(10-11)-oriented Mg3NiZr2 surface [R-3m, rhombohedral] | ML-r²SCAN+rVV10 | surface energy: 1.5 J/m²
YSrGe4 [P2/c], (10-1) surface | ML-r2SCAN | surface energy: 0.6 J/m²
Zr12Sn5C11 [P63/mmc], (10-10) surface | ML-r²SCAN+rVV10 | surface energy: 2.0 J/m²
(110)-oriented CaSn surface [Cmcm, orthorhombic] | ML-r2SCAN | surface energy: 0.7 J/m²
SrAlGaGeO6 [Pm], (011) surface | ML-r2SCAN | surface energy: 1.1 J/m²
MgO (magnesium oxide) [Fm-3m, cubic], (100)-oriented surface | ML-r2SCAN | surface energy: 1.1 J/m²
Ce4Sn3 [I-43d], (110) surface | ML-r2SCAN | surface energy: 1.0 J/m²
(100)-oriented Ca4O24Sn5Sr4Ti3 surface [Pba2, orthorhombic] | ML-r2SCAN | surface energy: 1.3 J/m²
(10-1)-oriented BiF6Nb surface [Pm, monoclinic] | ML-r²SCAN+rVV10 | surface energy: 0.3 J/m²
NbMnGe [Imma], (110) surface | ML-r2SCAN | surface energy: 1.9 J/m²
(13-1)-oriented HfMo8O32Zr3 surface [C2, monoclinic] | ML-r2SCAN | surface energy: 0.7 J/m²
(010)-oriented As4B2GeO11 surface [C2, monoclinic] | ML-r2SCAN | surface energy: 0.4 J/m²
CaRu2C2 [I4/mmm], (116) surface | ML-r2SCAN | surface energy: 1.7 J/m²
LuNb2Co [R-3m], (10-11) surface | ML-r2SCAN | surface energy: 1.9 J/m²
(116)-oriented Mo2Nb surface [I4/mmm, tetragonal] | ML-r²SCAN+rVV10 | surface energy: 3.4 J/m²
NaTmBr4 [C2/c], (110) surface | ML-r²SCAN+rVV10 | surface energy: 0.2 J/m²
(011)-oriented ClCuH6Sb2Se surface [P21/c, monoclinic] | ML-r²SCAN+rVV10 | surface energy: 0.2 J/m²
(10-2)-oriented FrSiTe4TlZn surface [C2/c, monoclinic] | ML-r2SCAN | surface energy: 0.1 J/m²
(100)-oriented Ge15O48SiSr16 surface [Fm-3m, cubic] | ML-r2SCAN | surface energy: 1.2 J/m²
SrTiO3 [Pnma], (011) surface | ML-r2SCAN | surface energy: 1.2 J/m²
(0001)-oriented Fr2Hg7 surface [P-3m1, trigonal] | ML-r2SCAN | surface energy: 0.2 J/m²
(310)-oriented Bi4Ga2O9 surface [Cmcm, orthorhombic] | ML-r2SCAN | surface energy: 0.5 J/m²
(111)-oriented NbV surface [Cmmm, orthorhombic] | ML-r2SCAN | surface energy: 2.3 J/m²
Ba2As2O7 (barium pyroarsenate) [Imma, orthorhombic], (121)-oriented surface | ML-r2SCAN | surface energy: 0.4 J/m²